Estimates for ideal, clean interfaces

We ran ML-predicted r2SCAN+rVV10 on SiC2N4 (110) covered by MgAl2Se4 (0001) and found that its interface separation energy is 0.15 J m⁻².

We ran ML-predicted r2SCAN+rVV10 on ZrS (001) covered by Ta (100) and found that its interface separation energy is 2.49 J m⁻².

When Y2Si2O7 (110) covered by PtSb (10-11) is calculated with ML-predicted r2SCAN+rVV10 (remark: this method failed a lab check: work of separation), the interface separation energy is 0.81 J m⁻².

We ran ML-predicted r2SCAN+rVV10 on Pm-3m NiAl(110) on Pm-3m ThRh3(110) and found that its interface separation energy is 4.29 J m⁻².

We ran ML-predicted r2SCAN+rVV10 on P213 CoSi(100) on P42/mnm MoO2(001) and found that its interface separation energy is 1.87 J m⁻².

We ran ML-predicted r2SCAN+rVV10 on Bi(0001) on Ta2Si(112) (CuAl2 structure) (remark: this method has passed no lab check, and failed one on pairs that react) and found that its work of interfacial separation per unit area is 1.34 J m⁻².

We ran ML-predicted r2SCAN+rVV10 on OsAl2 (001) covered by CdF2 (111) and found that its interface separation energy is 1.94 J m⁻².

When Sm2O2Te (102) covered by La2O2Te (102) is calculated with ML-predicted r2SCAN+rVV10, the interface separation energy is 1.46 J m⁻².